* Zn2SiTe4 (I-4): ML-HSE06 estimated minimum direct band gap with spin-orbit coupling 1.75 eV
* Be2Si2Sb3P (C2, monoclinic): ML-r²SCAN+rVV10 phonon cutoff frequency 556 cm⁻¹